Machine-learning estimates, not calculations

alpha-quartz GeO2 [P3121, #152], Ni_{i}–Li_{i} / estimated hybrid DFT (HSE06) (remark: shallow levels aren't counted) / trap depth E_c − E_t (+2/+1) 3.53 eV